Throughout this document, values are a machine-learned model's estimates of what the named functional would produce, not calculations or measurements. Some random noise has been added.

[ML-r2SCAN] The relaxed work of separation for WSi2(101) (molybdenum disilicide structure) covered first with Cl at a dose of 4.3e14 cm^-2 and then with Ta(110) (remark: not checked against measurements) is 0.9 J/m2.
The ML-r2SCAN value of the segregation energy (final minus initial energy as the dopant leaves the semiconductor interior for the best interface site) for ZrW2 on Si(110) with the S-on-Si substitution at the interface (remark: an idealized interface) is -2.63 eV.
In the ML-HSE06 description of a dopant-vacancy complex of composition AsV in Si with the N interstitial attached, the trap binding energy (last interstitial only, all species neutral, positive if trapped) is 4.1 eV.
Property: defect binding energy (pair and separate parts all uncharged, positive means bound); system: the nearest-neighbour configuration of interstitial Sc and one B atom in an interstitial position in silicon; ML-HSE06 value: 2.5 eV.
When the Se_O substitutional defect next to one Li atom in place of a host Ti atom in anatase TiO2 is treated with ML-HSE06, the pair binding strength (energy by which the neutral pair lies below its separate neutral constituents) is 2.1 eV.
For one Li atom in an interstitial position and an extra Co atom between lattice sites in adjacent positions in the silicon lattice, the complex binding energy (sum of the two neutral formation energies minus that of the neutral pair) expected from ML-HSE06 is about 0.80 eV.
With the ML-HSE06 functional, the binding energy (cost of moving the two defects far apart, all species neutral) for As occupying one O site and one S atom in place of a host O atom on neighbouring sites in litharge-type SnO works out to 0.23 eV.
With the ML-HSE06 functional, the sequential binding energy (energy with which the preformed neutral cluster holds one further neutral interstitial) for Ge (Fd-3m) containing Zn at an interstitial site attached to a vacancy decorated with three P on adjacent substitutional sites works out to 4.66 eV.
In this work, the separation energy per unit area (after relaxation, impurity kept on the side that minimizes the energy) for Cu(111) on B-ended aluminium diboride-type ZrB2(0001) with Ti at an areal density of 6.6 nm^-2 where the two meet (remark: not checked against measurements) at the ML-r2SCAN level is about 3.1 J/m².
For Pb(111) bonded to X1 oxyorthosilicate-type La2SiO5(100) with 0.30 ML of Mn in between (remark: this method failed a lab check: a work of adhesion's change between two substrates), the work of adhesion (energy per area to part the interface into relaxed surfaces, leaving the impurity where the energy is lower) at the ML-r2SCAN+rVV10 level of theory is 0.7 J/m2.
ML-r2SCAN | the amorphous Tm0.9Zn0.1O1.45/Ge(001) interface with a single Zn atom replacing Ge (remark: an idealized interface; a learned potential made the glass) | best-site segregation energy | 0.4 eV
For a system consisting of Bi(0001) in contact with B-ended aluminium diboride-type ZrB2(0001) across an interface containing S at a dose of 3.5e14 cm^-2 (remark: this method has passed no lab check, and failed one on pairs that react), the ML-r2SCAN+rVV10 relaxed film-substrate work of separation is 1.1 J/m2.
The value we adopt for the ML-r2SCAN relaxed work of separation (impurity left on the energetically preferred surface) of Au(001) on AlF3(01-12) (rhombohedral trifluoride structure) with 6.7 atoms/nm² of B trapped beneath the film (remark: not checked against measurements) is 0.1 J/m2.
The table lists the ML-r2SCAN interface segregation energy (referenced to the dopant inside the semiconductor, negative if the best interface site attracts it) for one Sc atom in an interstitial position located at the Si(110)/V boundary (remark: an idealized interface) as -3.14 eV.
Modelling an overlayer of Os(0001) on ZrO2-ended BaZrO3(001) (cubic perovskite structure) with a sheet density of 1.3e15 N atoms per cm² at the buried interface (remark: this method failed a lab check: a work of adhesion's change between two substrates) with ML-r2SCAN+rVV10, one finds that the interfacial work of separation (both surfaces relaxed, impurity retained by the one that binds it more strongly) is 0.4 J/m².
Our ML-r2SCAN estimate of the solute segregation energy (energy with the dopant at its preferred interface site less that with it in the semiconductor) for Se on the Si sublattice at the interface of YGe on Si(001) (remark: an idealized interface) is -2.6 eV.
With exchange and correlation described by ML-r2SCAN, the energy of segregation (dopant at the optimal interface site minus dopant in the semiconductor) for Ge at a site normally held by Si at the interface that Si(001) forms with ZrVSi (remark: an idealized interface) is about -0.27 eV.
